Formula  Space group  System  Theory  Remark  Result
Ga$_{0.68}$Zr$_{0.21}$In$_{0.11}$O$_{1.25}$N$_{0.24}$ glass  -  -  ML-r²SCAN+rVV10  a learned potential made the glass  volumetric mass density 5.49 g/cc
Cs$_2$GeN  R3m, #160  -  ML-r2SCAN  -  estimated band gap E$_g$ 0.00 eV
Pb(001)/La-terminated La$_2$SiO$_5$(010) stack  -  -  ML-r²SCAN+rVV10  this method failed a lab check  ideal work of separation (W$_{sep}$) 0.45 J/m²
La$_8$Si$_3$SbTe$_4$  R$\bar{3}$m, #166  -  ML-r²SCAN+rVV10  -  shear modulus G 34.1 GPa
V(110) on In2O3(110) (bixbyite structure)  -  -  ML-r²SCAN+rVV10 with HSE06 band edges  -  Schottky barrier Φ$_n$ -0.62 eV
Sn$_3$InZn$_{12}$Sr$_2$Ba$_6$  I$\bar{4}$2d, #122  -  ML-r2SCAN  -  ΔH$_f$ -0.37 eV atom⁻¹
intermetallic Pt$_4$InSn  Amm2, #38  -  ML-r2SCAN  -  shear modulus G 48.9 GPa
SrSi2O5  P-1  (10-1) surface, from the bulk band edges  ML-r2SCAN  -  ionisation energy 6.44 eV
Ta$_2$V$_2$GeBa (110) surface  I$\bar{4}$2d, #122  -  ML-r2SCAN  -  specific surface energy 1.03 J/m²
MnNb2O6  Pbcn  -  ML-r²SCAN+U and HSE06  -  static relative permittivity 21.5
zinc zirconate  R$\bar{3}$c, #167  -  ML-r2SCAN  -  electronic contribution to the dielectric constant 4.61
La2RuSn4  Amm2  -  ML-r2SCAN  -  ω$_p$ 2.89 eV
Hf$_5$BiSi$_5$BO$_{24}$  Imm2, #44  -  ML-r2SCAN  -  electron effective mass 1.02 m_0
intermetallic Y$_2$RhCu$_2$  Cmcm, #63  -  ML-r2SCAN  -  ΔH$_f$ -0.44 eV atom⁻¹
orthorhombic PtSi(100)/orthorhombic Sr$_3$GeO(100) junction  -  -  ML-r²SCAN+rVV10  this method failed a lab check  separation work 2.05 J/m²
titanium tantalum telluride TiTa$_2$Te$_4$  C2/m, #12  (42$\bar{1}$)-oriented surface  ML-PBEsol  -  WF 4.39 eV